Machine-learning estimates, not calculations

- α-Al2O3 (space group R-3c), nearest-neighbor C_O–Sr_Al pair: ML-DFT-HSE06 (remark: shallow levels aren't counted) transition level above valence band (+5/+3) 1.87 eV
- C-type Y2O3, nearest-neighbor In_Y–F_i pair: estimated DFT-HSE06 (remark: shallow levels aren't counted) transition level above valence band (+1/0) 0.67 eV
- m-ZrO2, nearest-neighbor Y_Zr–Fe_i pair: ML-DFT-HSE06 (remark: shallow levels aren't counted) transition level above valence band (+2/+1) 1.88 eV
- hexagonal BN, C on B's site next to Cu on B's site: ML-predicted DFT-HSE06 (remark: shallow levels aren't counted) transition level above valence band (+1/0) 0.57 eV
- diamond-cubic Ge (space group Fd-3m), Si on Ge's site next to vanadium (V, which isn't a vacancy) on Ge's site: surrogate DFT-HSE06 (remark: shallow levels aren't counted) transition level above valence band (+1/-1) 0.4 eV
- gallium nitride GaN, nearest-neighbor Cd_Ga–Fe_i pair: estimated DFT-HSE06 (remark: shallow levels aren't counted) transition level above valence band (+2/+1) 0.47 eV
- zinc blende ZnS (space group F-43m), nearest-neighbor Ag_Zn–W_Zn pair: estimated DFT-HSE06 (remark: shallow levels aren't counted) transition level above valence band (+1/0) 1.94 eV
- rutile GeO2 (space group P42/mnm), nearest-neighbor C_O–H_i pair: ML-predicted DFT-HSE06 (remark: shallow levels aren't counted) transition level above valence band (+3/+1) 1.41 eV
- alpha-SnO (space group P4/nmm), nearest-neighbor C_O–N_O pair: estimated DFT-HSE06 (remark: shallow levels aren't counted) transition level above valence band (+4/+3) 0.03 eV
- anatase (TiO2), nearest-neighbor Hf_Ti–Mg_Ti pair: estimated DFT-HSE06 (remark: shallow levels aren't counted) transition level above valence band (0/-2) 1.15 eV
- aluminum nitride AlN, nearest-neighbor Ga_Al–W_Al pair: ML-DFT-HSE06 (remark: shallow levels aren't counted) transition level above valence band (+2/+1) 2.5 eV
- zinc-blende SiGe (space group F-43m), B on Si's site next to F on Si's site, an ordered alloy: ML-DFT-HSE06 (remark: shallow levels aren't counted) transition level above valence band (-1/-2) 1.03 eV
- 3C-SiC (space group F-43m), B on C's site next to Cl on Si's site: estimated DFT-HSE06 (remark: shallow levels aren't counted) transition level above valence band (+1/0) 1.71 eV
- hafnium oxide HfO2 (space group Pca21), nearest-neighbor B_Hf–Sn_Hf pair: surrogate DFT-HSE06 (remark: shallow levels aren't counted) transition level above valence band (0/-1) 1.12 eV
- beta-Si3N4, nearest-neighbor Zr_Si–H_i pair: ML-estimated DFT-HSE06 (remark: shallow levels aren't counted) transition level above valence band (-1/-2) 5.16 eV
- zinc oxide ZnO, pair made of H in an interstitial position and vanadium in an interstitial position: ML-estimated DFT-HSE06 (remark: shallow levels aren't counted) transition level above valence band (+2/0) 2.46 eV
- hexagonal La2O3 (space group P-3m1), Zn on La's site next to Zr on La's site: ML-DFT-HSE06 (remark: shallow levels aren't counted) transition level above valence band (+1/0) 0.78 eV
- diamond cubic Si (space group Fd-3m), interstitial Fe next to interstitial Si: ML-DFT-HSE06 (remark: shallow levels aren't counted) transition level above valence band (+1/0) 0.44 eV
- monoclinic Ga2O3, nearest-neighbor Ga_O–V_Ga pair: ML-DFT-HSE06 (remark: shallow levels aren't counted) transition level above valence band (+5/+4) 0.62 eV
- bixbyite In2O3, nearest-neighbor Ni_i–O_i pair: ML-predicted DFT-HSE06 (remark: shallow levels aren't counted) transition level above valence band (+2/0) 1.61 eV
- ZrSiO4 (space group I41/amd), nearest-neighbor Cd_Zr–P_O pair: ML-estimated DFT-HSE06 (remark: shallow levels aren't counted) transition level above valence band (-1/-2) 3.57 eV
- 2H-WSe2, nearest-neighbor Be_W–Ti_W pair: ML-predicted DFT-HSE06 (remark: shallow levels aren't counted) transition level above valence band (-1/-2) 0.75 eV
- aluminum arsenide AlAs, nearest-neighbor Sn_Al–W_Al pair: ML-estimated DFT-HSE06 (remark: shallow levels aren't counted) transition level above valence band (+2/+1) 1.18 eV
- gallium phosphide GaP, nearest-neighbor V_P–Cl_i pair: surrogate DFT-HSE06 (remark: shallow levels aren't counted) transition level above valence band (-1/-2) 1.66 eV
- cubic Sc2O3 (space group Ia-3), nearest-neighbor Al_Sc–Be_Sc pair: ML-predicted DFT-HSE06 (remark: shallow levels aren't counted) transition level above valence band (0/-1) 1.2 eV
- magnesium oxide MgO, nearest-neighbor Li_Mg–N_O pair: ML-estimated DFT-HSE06 (remark: shallow levels aren't counted) transition level above valence band (+3/+2) 0.55 eV
- sinoite (Si2N2O), nearest-neighbor Ta_Si–V_Si pair: ML-DFT-HSE06 (remark: shallow levels aren't counted) transition level above valence band (+1/0) 1.64 eV
- gallium antimonide GaSb, nearest-neighbor H_i–O_i pair: ML-DFT-HSE06 (remark: shallow levels aren't counted) transition level above valence band (+1/-1) 0.55 eV
- hafnium zirconium oxide HfZrO4 (space group Pc), nearest-neighbor As_Zr–Re_Hf pair, chemically ordered alloy: ML-DFT-HSE06 (remark: shallow levels aren't counted) transition level above valence band (-3/-4) 4.84 eV
- indium gallium zinc oxide InGaZnO4 (space group P2/m), nearest-neighbor Sc_Zn–O_i pair, chemically ordered alloy: estimated DFT-HSE06 (remark: shallow levels aren't counted) transition level above valence band (+2/+1) 0.19 eV
- tungstenite (WS2) (space group P63/mmc), nearest-neighbor In_W–V_W pair: ML-DFT-HSE06 (remark: shallow levels aren't counted) transition level above valence band (-1/-2) 0.55 eV
- tetragonal SrTiO3 (space group I4/mcm), nearest-neighbor S_O–Sc_Ti pair: ML-estimated DFT-HSE06 (remark: shallow levels aren't counted) transition level above valence band (+1/-1) 1.59 eV